{"compound": "Ru", "space_group": "P63/mmc", "system": "dilute Ga solute", "method": "ML-DFT-r2SCAN", "E_sol relative to the pure solute element [eV]": -0.1}
{"compound": "amorphous Te-Se-Ge-Sb (36 at.% Se, 7 at.% Ge and 4 at.% Sb, balance Te)", "method": "ML-r²SCAN+rVV10", "remark": "a learned potential made the glass", "volumetric mass density [g/cc]": 5.2}
{"compound": "TiN(001)/IrO₂(110) (rutile type)", "method": "ML-r²SCAN+rVV10", "remark": "this method failed a lab check", "work of separation [J m⁻²]": 3.0}
{"compound": "As2 Ca1 Hf1", "space_group": "#166", "method": "ML-DFT-HSE06", "predicted band gap [eV]": 0.0}